Surrogate-model predictions

{"formula": "TaS2(0001) on top of NaI(110)", "xc": "ML-predicted r²SCAN+rVV10", "remark": "this method failed a lab check: work of separation", "work of interfacial separation [J/m2]": 0.26}
{"formula": "Rh(111) on top of Ta2C(01-11)", "xc": "ML-predicted r²SCAN+rVV10", "work of interfacial separation [J/m2]": 5.03}